# Properties predicted by machine learning for materials that may not exist (not calculations)

Te₅Au₃Se₂ (Cmme)
functional: ML-r²SCAN+rVV10
remark: without LO-TO splitting
top zone-centre optical mode: 195 cm-1

ZrSeO₂ (P2₁/m)
functional: ML-r²SCAN+rVV10
remark: without LO-TO splitting
top zone-centre optical mode: 723 cm-1

KCr(SeO4)2 (C2/m)
functional: ML-r²SCAN+U
remark: without LO-TO splitting
top zone-centre optical mode: 986 cm-1

InFe₃RuO₆ (P4̄)
functional: ML-r²SCAN+U+rVV10
remark: without LO-TO splitting
top zone-centre optical mode: 658 cm-1

Ca(OH)2 (I41md)
functional: ML-r²SCAN
remark: without LO-TO splitting
top zone-centre optical mode: 3775 cm-1

Ba5Hf9Al9Fe6Ru3 (P4/mmm)
functional: ML-r²SCAN
remark: without LO-TO splitting
top zone-centre optical mode: 339 cm-1

Mn₂V₆Fe₄Se₂₁ (P4̄m2)
functional: ML-r²SCAN+U
remark: without LO-TO splitting
top zone-centre optical mode: 325 cm-1

SrCa2O4 (Pnma)
functional: ML-r²SCAN
remark: without LO-TO splitting
top zone-centre optical mode: 736 cm-1